Estimated by a model fitted to DFT

We ran estimated r²SCAN+rVV10 on Fm-3m NaBr(110) on C2/m BaBiO3(111) and found that its work of separation W_sep is 0.59 J m⁻².
We ran estimated r²SCAN+rVV10 on a film of trigonal Er2O2Se (0001) on tetragonal CuAlS2 (101) and found that its work of separation W_sep is 0.72 J m⁻².
We ran estimated r²SCAN+rVV10 on a film of orthorhombic Pd3S (001) on tetragonal Na2HgO2 (110) (remark: this method failed a lab check: work of separation) and found that its work of separation W_sep is 1.07 J m⁻².
When a film of orthorhombic SrNbO3 (010) on orthorhombic In4Se3 (010) is calculated with estimated r²SCAN+rVV10 (remark: this method failed a lab check: work of separation), the work of separation W_sep is 0.72 J m⁻².